Within ML-DFT-r2SCAN, Ra3Ga3Ge2SbO14 in P321 (at 300 K) is found to have a κ_lat (grain size 100 nm) of 1.93 W m-1 K-1.
Within ML-DFT-r2SCAN, GaAlWO6 in P4_2nm (300 K) is found to have a κ_lat (grain size 100 nm) of 6.2 W m-1 K-1.
VTiN3 in R-3 (300 K) was studied in ML-r2SCAN+U, where its κ_lat (grain size 100 nm) equals 6.0 W m-1 K-1.
Sr3PrMnCrO8 in Amm2 (at 300 K) was studied in ML-r2SCAN+U, where its κ_lat (grain size 100 nm) equals 3.84 W m-1 K-1.
Within ML-r2SCAN+rVV10, Pd2SeS3 in C2/m (300 K) is found to have a κ_lat (grain size 100 nm) of 12.0 W m-1 K-1.
GaAlSeO6 in P42nm (at 300 K) was studied in ML-DFT-r2SCAN, where its κ_lat (grain size 100 nm) equals 12.3 W m-1 K-1.
Within ML-DFT-r2SCAN, BaBiMgF7 in P2_1/c (300 K) is found to have a κ_lat (grain size 100 nm) of 0.98 W m-1 K-1.
Within ML-DFT-r2SCAN, ZnTa2O6 in C2/c (300 K) is found to have a κ_lat (grain size 100 nm) of 3.27 W m-1 K-1.
Within ML-r2SCAN+U, Y2Ni2O5 in P2_1 (300 K) is found to have a κ_lat (grain size 100 nm) of 3.00 W m-1 K-1.
Within ML-DFT-r2SCAN, TlP in P6_3mc (300 K) is found to have a κ_lat (grain size 100 nm) of 5.5 W m-1 K-1.
MnInO(AsO4) in Cc (300 K) was studied in ML-r2SCAN+U, where its κ_lat (grain size 100 nm) equals 2.57 W m-1 K-1.
Within ML-DFT-r2SCAN, CaH2P2O7 in C2/c (300 K) is found to have a κ_lat (grain size 100 nm) of 2.27 W m-1 K-1.
Within ML-DFT-r2SCAN, CdGa4P4Te in R3m (at 300 K) is found to have a κ_lat (grain size 100 nm) of 6.4 W m-1 K-1.
Within ML-r2SCAN+U+rVV10, TlCrCl3 in C2/c (300 K) is found to have a κ_lat (grain size 100 nm) of 0.48 W m-1 K-1.
TeSn2S6 in P-1 (300 K) was studied in ML-r2SCAN+rVV10, where its κ_lat (grain size 100 nm) equals 1.57 W m-1 K-1.
Within ML-r2SCAN+U, SbNi2O4 in I4_1/a (300 K) is found to have a κ_lat (grain size 100 nm) of 5.1 W m-1 K-1.
K4Ba9Cr5S21 in I4/mcm (300 K) was studied in ML-r2SCAN+rVV10, where its κ_lat (grain size 100 nm) equals 0.55 W m-1 K-1.
Within ML-DFT-r2SCAN, Na2UTeO7 in P212121 (at 300 K) is found to have a κ_lat (grain size 100 nm) of 1.23 W m-1 K-1.
Within ML-r2SCAN+U, ZnCrInO4 in Fmm2 (300 K) is found to have a κ_lat (grain size 100 nm) of 7.3 W m-1 K-1.
Within ML-DFT-r2SCAN, KCaBe3F9 in P-6c2 (300 K) is found to have a κ_lat (grain size 100 nm) of 1.20 W m-1 K-1.
Within ML-DFT-r2SCAN, MgAs6H2Se2O21 in C2/c (300 K) is found to have a κ_lat (grain size 100 nm) of 1.54 W m-1 K-1.
BaTe2 in P2_1/c (300 K) was studied in ML-r2SCAN+rVV10, where its κ_lat (grain size 100 nm) equals 0.81 W m-1 K-1.
MgAu2O4 in I4_1/a (300 K) was studied in ML-DFT-r2SCAN, where its κ_lat (grain size 100 nm) equals 3.77 W m-1 K-1.
As2MnO5 in Cmc2_1 (300 K) was studied in ML-DFT-r2SCAN, where its κ_lat (grain size 100 nm) equals 1.52 W m-1 K-1.